# Neural-network predictions (not simulated directly)

Formula & Space group & Case & Functional & Remark & Result \\
\hline
Cu₄Sc₃Si₂ & P6̄2m & - & ML-DFT-r2SCAN & - & G-modulus 65 GPa \\
crystalline NbTaC₂ gate on a-HfO₂ & - & - & ML-DFT-r2SCAN & a learned potential made the glass; this method failed a lab check & eWF 4.00 eV \\
calcium tellurate (CaTeO₄) & P2/c & at T = 300 K & ML-DFT-r2SCAN & - & κ_lat without phonon-isotope scattering 5.0 W m-1 K-1 \\
Rb2GdNb2O7Cl & P4/mmm & - & an ML model of an optimally tuned hybrid with spin-orbit coupling & - & predicted band gap Eg 4.12 eV \\
Ca5Ag3 on diamond(110) & - & - & ML-r2SCAN with HSE06 band edges & this method failed a lab check & Ec − EF at the interface 4.01 eV \\
amorphous Fe59B25P16 & - & - & ML-DFT-r2SCAN & a learned potential made the glass & energy of formation from the elements -0.07 eV atom⁻¹ \\
Pnnm CaBr₂(110)/F4̄3m ScAuSn(110) heterostructure & - & - & ML-r2SCAN+rVV10 with HSE06 band edges & - & VBO (film − the substrate) -3.91 eV \\
a-Si₀.₅₂La₀.₄₈O₁.₃₆₉N₀.₂₆₁ & - & - & ML-r2SCAN+rVV10 & a learned potential made the glass & energy of formation from the elements -3.09 eV atom⁻¹ \\
Pnma LaLuO₃(100)/I4̄ Cu₂ZnSnS₄(100) heterostructure & - & - & ML-r2SCAN+rVV10 with HSE06 band edges & - & VBO (film − the substrate) -1.94 eV \\
Ac₂HfO₅ & Pnma & - & ML-DFT-r2SCAN & - & direction-averaged phonon thermal conductivity of the isotopically pure crystal at room temperature from the Boltzmann transport equation with r2SCAN 3.9 W m-1 K-1 \\
As(0001)/monolayer phosphorene contact & - & - & ML-r2SCAN+rVV10 & - & unrelaxed interfacial cleavage energy 0.31 J/m2 \\
P2O3 & R3m & (11-20) surface & ML-r2SCAN+rVV10 & - & ionization potential (IP) 6.43 eV \\
CrLa₃Mg₂S₈ & R3̄m & - & ML-DFT-r2SCAN & without LO-TO splitting & ω_max(Γ) 352 1/cm \\
P4/nmm ThOS(001) on I-42m Cu2HgSiTe4(001) & - & - & ML-r2SCAN+rVV10 with HSE06 band edges & - & VBO (film − the substrate) -1.70 eV \\
PrFe4P12 & C2/m & - & ML-DFT-r2SCAN & 4f levels left out & predicted band gap Eg 0.00 eV \\
Dy₂GeS₅ (100) surface & P2₁/c & - & an ML model of the study of adsorption in HSE06+D4 (starting from r2SCAN's structures) & - & adsorption energy E_ads of OH calculated using HSE06 with the D4 dispersion correction 0.78 eV \\
KNaCa2Re2O10 & P1 & - & ML-DFT-PBEsol & - & formation energy per atom -2.19 eV atom⁻¹ \\
P6₃/mmc MoTe₂(0001)/I4̄2d CuGaSe₂(103) heterostructure & - & - & ML-r2SCAN+rVV10 with HSE06 band edges & - & VBO (film − the substrate) 0.18 eV \\
P6₃/mmc GaSe(0001) deposited on Pnma SrCaSi(100) & - & - & ML-r2SCAN+rVV10 & this method failed a lab check & work of separation 0.42 J/m2 \\
CaAl2SiO6 & Cc & - & ML-DFT-r2SCAN & without LO-TO splitting & ω_max(Γ) 1017 1/cm \\
CoPtRh₃ (0001) surface & P3m1 & - & ML-RPBE & - & RPBE-calculated nitrogen adsorption energy ΔE_N* 0.33 eV \\
BaRaZn2As8P2 & Cm & - & ML-DFT-r2SCAN & - & formation energy per atom -0.54 eV atom⁻¹ \\
Sr2MgIn4Ga3 & P-4m2 & (114) surface & ML-DFT-r2SCAN & - & γ_surf 0.64 J/m2 \\
P6/mmm TaB₂(0001)/P4₂/mcm NaTaF₆(001) contact & - & - & ML-r2SCAN+rVV10 with HSE06 band edges & this method failed a lab check & Ec − EF at the interface 1.74 eV \\
R3̄c IrF₃(101̄1) deposited on P6₃mc GaN(101̄0) & - & - & ML-r2SCAN+rVV10 & this method failed a lab check & work of separation 2.05 J/m2 \\
TaSe₂/monolayer HfSe₂ contact & - & - & ML-r2SCAN+rVV10 with HSE06 band edges & this method failed a lab check & Ec − EF at the interface 0.77 eV \\
a-(Ga₂O₃)₀.₅₅(TiO₂)₀.₄₅ & - & - & ML-r2SCAN+rVV10 & a learned potential made the glass & elastic modulus 112 GPa \\
Ba₂S₆SrTe & C2/m & - & ML-DFT-HSE06 & - & high-frequency relative permittivity 5.65 \\
InLi₂MnO₆ & C2 & - & ML-r2SCAN+U & - & CBM effective mass 3.1 m_0 \\
Sr3NiInO6 & C2/c & (010) surface, from the bulk band edges & ML-r2SCAN+U & - & ionization potential (IP) 3.29 eV \\
amorphous Ge49In23Se28 & - & - & ML-r2SCAN with HSE06's shift & a learned potential made the glass; this method failed a lab check & predicted Tauc bandgap Eg 0.37 eV \\
CdCu₂GeSe₂Te₂ & Fmm2 & Mg substituting for Cu & ML-r2SCAN+rVV10 with HSE06 band edges & further charges may be stable & (+/0) donor level above the valence band 0.60 eV \\